Approximate values from a learned model (not calculations):

ML-r2SCAN+D3 predicts that a-Ga41Ge20Si13As26 (at.%) (remark: a learned potential made the glass) has a formation energy of -0.32 eV/atom. ML-r2SCAN+D3 predicts that a-As54Se46 (at.%) (remark: a learned potential made the glass) has a formation energy of 0.02 eV/atom. ML-r2SCAN meta-GGA gives amorphous Sr65Ga35 oxide (remark: a learned potential made the glass) a formation energy of -2.73 eV/atom. ML-r2SCAN+D3 predicts that a-Ge5As19Sb2Te74 (at.%) (remark: a learned potential made the glass) has a formation energy of 0.11 eV/atom. ML-r2SCAN+D3 gives a-Ge15Sb4Te72Se9 (at.%) (remark: a learned potential made the glass) a formation energy of 0.05 eV/atom. ML-r2SCAN meta-GGA predicts that a-SiO2-TiO2 (molar ratio 96:4) (remark: a learned potential made the glass) has a formation energy of -2.92 eV/atom. ML-r2SCAN+D3 predicts that amorphous Ga27Se73 (remark: a learned potential made the glass) has a formation energy of -0.33 eV/atom. ML-r2SCAN+D3 predicts that amorphous Ge10Si12Se78 (remark: a learned potential made the glass) has a formation energy of -0.17 eV/atom. ML-r2SCAN meta-GGA predicts that a-Si0.64La0.2Ti0.16O1.22N0.45 (remark: a learned potential made the glass) has a formation energy of -2.57 eV/atom. ML-r2SCAN+D3 gives a-Ge24Si20S56 (at.%) (remark: a learned potential made the glass) a formation energy of -0.39 eV/atom. ML-r2SCAN meta-GGA predicts that a-TeO2–Ta2O5–Sc2O3–Y2O3 (62.1 mol% TeO2, 24.8 mol% Ta2O5, 6.9 mol% Sc2O3, 6.2 mol% Y2O3) (remark: a learned potential made the glass) has a formation energy of -2.36 eV/atom. ML-r2SCAN meta-GGA predicts that a-SiO2–Y2O3–Ta2O5 (78.8 mol% SiO2, 15.2 mol% Y2O3, 6.1 mol% Ta2O5) (remark: a learned potential made the glass) has a formation energy of -3.12 eV/atom. ML-r2SCAN meta-GGA predicts that amorphous As54Ta34Al12 oxynitride with 18% N (remark: a learned potential made the glass) has a formation energy of -2.13 eV/atom. ML-r2SCAN meta-GGA predicts that a-Si0.67Al0.2Y0.13O1.6N0.16 (remark: a learned potential made the glass) has a formation energy of -2.86 eV/atom. ML-r2SCAN+D3 gives a-Ga8As41S51 (at.%) (remark: a learned potential made the glass) a formation energy of -0.15 eV/atom. ML-r2SCAN meta-GGA predicts that amorphous Si57Ta43 oxynitride with 20% N (remark: a learned potential made the glass) has a formation energy of -2.47 eV/atom.